{"formula": "Rb2LaCoSe4", "sg": "P2/m, no. 10", "xc": "ML-r2SCAN+rVV10", "ΔE to next CB [eV]": 0.57}
{"formula": "HfOF2", "sg": "P4/mmm, no. 123", "xc": "ML-r2SCAN meta-GGA", "ΔE to next CB [eV]": 0.20}